## AgMg(110) on Ti-ended TiB2(0001) (aluminium diboride structure)
ML-r²SCAN+rVV10 results
remark: this method failed a lab check
work of separation: 3.14 J m⁻²

## tin (100)/zinc blende-type boron nitride (110)
ML-r²SCAN+rVV10 results
remark: this method failed a lab check
work of separation: 0.46 J m⁻²

## silver (111)/disilicon dinitride oxide (110)
ML-r²SCAN+rVV10 results
remark: this method failed a lab check
work of separation: 1.19 J m⁻²

## vanadium (110)/Zr-ended strontium zirconate (010)
ML-r²SCAN+rVV10 results
remark: this method failed a lab check
work of separation: 2.11 J m⁻²

## cobalt aluminide (110)/magnesium orthosilicate (100)
ML-r²SCAN+rVV10 results
remark: this method failed a lab check
work of separation: 0.94 J m⁻²

## titanium (0001)/dimolybdenum carbide (110)
ML-r²SCAN+rVV10 results
remark: this method failed a lab check
work of separation: 5.21 J m⁻²

## molybdenum (110)/molybdenum disilicide (101)
ML-r²SCAN+rVV10 results
remark: this method failed a lab check
work of separation: 4.60 J m⁻²

## Ga(010) on BaWO4(101) (scheelite structure)
ML-r²SCAN+rVV10 results
remark: this method failed a lab check
work of separation: 0.43 J m⁻²